{"compound": "Te(10-10)/HfS2(0001)", "method": "ML-r2SCAN+rVV10", "remark": "this method failed a lab check", "work of separation [J/m²]": 0.24}
{"compound": "single-layer BiOCl in contact with Mg(0001)", "method": "ML-r2SCAN+rVV10", "unrelaxed work of separation [J/m²]": 0.33}
{"compound": "Ta(110) on IrO2(100) (rutile structure)", "method": "ML-r2SCAN+rVV10", "remark": "this method failed a lab check", "work of separation [J/m²]": 5.78}
{"compound": "Bi in Ni at 750 K", "method": "ML-r²SCAN", "free energy of segregation to grain boundaries [eV]": -1.14}
{"compound": "R-3c Ba3W2O9(01-12) on R3c BiAlO3(11-20)", "method": "ML-r2SCAN+rVV10 with HSE06 band edges", "valence offset (film less substrate) [eV]": -0.66}
{"compound": "Nb4MoO13", "space_group": "P1", "method": "ML-r²SCAN", "electronic permittivity": 5.11}
{"compound": "BaHgSnTe4", "space_group": "Fdd2", "system": "interstitial Ti", "method": "an ML model of the study of a defect (r2SCAN+rVV10, against HSE06's band edges)", "remark": "further charges may be stable", "defect's formation energy in mid-gap, under the growth that favours it [eV]": 1.81}
{"compound": "Zn2CuO3", "space_group": "Imm2", "system": "substitutional aluminum impurity at the zinc site (AlZn)", "method": "ML-r2SCAN with HSE06 band edges", "remark": "further charges may be stable", "transition level above valence band (+1/0) [eV]": 2.09}
{"compound": "Ba7SrBe4O12", "space_group": "P-1", "method": "ML-rev-vdW-DF2", "estimated band gap [eV]": 3.35}
{"compound": "YB2Mg", "space_group": "Pbam", "system": "(100) surface", "method": "ML-r²SCAN", "work function [eV]": 3.57}
{"compound": "CdSi2HgF12", "space_group": "P21/m", "method": "ML-r²SCAN", "hole mass [m_e]": 9.4}
{"compound": "melt-quenched amorphous TiO2-HfO2-ZrO2 (28 mol% HfO2 and 28 mol% ZrO2, balance TiO2)", "method": "ML-r2SCAN+rVV10", "remark": "a learned potential made the glass", "Young's modulus [GPa]": 135}
{"compound": "NbTe2(10-1)/Na3OCl(100) interface, fit 2", "method": "ML-r2SCAN+rVV10 with HSE06 band edges", "remark": "this method failed a lab check", "electron barrier [eV]": 1.60}
{"compound": "Pt3Ru gate on amorphous HfO2", "method": "ML-r²SCAN", "remark": "a learned potential made the glass", "unrelaxed work of separation [J/m²]": 1.64}
{"compound": "In0.375Al0.25Ga0.375As0.1875Sb0.8125/Hg0.5Cd0.5S on InP(001)", "method": "ML-HSE06 with spin–orbit coupling", "remark": "this method failed a lab check", "hole barrier from the first layer into the second [eV]": 1.57}
{"compound": "Zn2In2NbN5", "space_group": "Pna21", "method": "ML-HSE", "estimated band gap [eV]": 2.43}
{"compound": "BeGeN2", "space_group": "P3m1", "method": "ML-r2SCAN+rVV10", "electron effective mass [electron masses]": 0.32}
{"compound": "(1 1 0)-oriented Pd6Cu5Te surface", "space_group": "Immm", "method": "ML-r²SCAN", "surface energy [J/m²]": 1.30}
{"compound": "Mg6NiSiO8", "space_group": "P312", "method": "ML-r2SCAN+U", "electron effective mass [electron masses]": 2.9}
{"compound": "Sc4Mn2P", "space_group": "Fd-3m", "system": "one manganese and one scandium atom with their lattice sites swapped, charge: 0", "method": "ML-r²SCAN", "energy to exchange two nearby atoms [eV]": 1.09}
{"compound": "Hf7Zn15Ga7Co2Rh28", "space_group": "Cmm2", "method": "ML-r²SCAN", "bulk modulus [GPa]": 200}
{"compound": "Ga4Sn3O12", "space_group": "P-1", "method": "ML-r2SCAN+rVV10", "electron effective mass [electron masses]": 0.247}
{"compound": "Au14ZnSi", "space_group": "Amm2", "method": "ML-r²SCAN", "plasma frequency [eV]": 5.72}
{"compound": "Ni3Si contact on In2AsP(001)", "method": "ML-r2SCAN with HSE06 band edges", "remark": "this method failed a lab check", "electron barrier [eV]": 0.04}
{"compound": "TlClO2", "space_group": "P3121", "method": "ML-r²SCAN", "remark": "without LO-TO splitting", "highest zone-center phonon [cm⁻¹]": 864}
{"compound": "MgCl2(0001)/PbSe(100)", "method": "ML-r2SCAN+rVV10 with HSE06 band edges", "valence offset (film less substrate) [eV]": -4.58}
{"compound": "Cs3In9Te28I2Cl36", "space_group": "P21", "method": "ML-HSE", "estimated band gap [eV]": 1.75}
{"compound": "Na8Br7Cl", "space_group": "P63/mmc", "system": "(21-30) surface", "method": "ML-r²SCAN", "surface energy [J/m²]": 0.25}
{"compound": "Ac2Ge2Se7", "space_group": "I213", "method": "ML-HSE", "estimated band gap [eV]": 2.30}
{"compound": "orthorhombic scandium(III) molybdate", "system": "interstitial copper atom (Cu_i)", "method": "an ML model of the study of a defect (r2SCAN, against HSE06's band edges, with one trapped carrier's self-interaction removed)", "remark": "further charges may be stable", "defect's formation energy in mid-gap, under the growth that favours it [eV]": 0.13}
{"compound": "BaAu2O4", "space_group": "P21/m", "method": "ML-r²SCAN", "bulk modulus [GPa]": 79}
{"compound": "Y3La3Ge2In", "space_group": "P-62m", "method": "ML-r²SCAN", "plasma frequency [eV]": 1.63}